Surrogate-model predictions

compound, symmetry, system, theory, binding energy of the complex formed via Mo_Ga(+1) + Nb_In(0) → Mo_Ga–Nb_In(+1) [eV]
CuAu-I ordered InGaAs2, P-4m2, "one Nb atom in place of a host In atom next to Mo occupying one Ga site, an ordered alloy", estimated HSE06, 0.12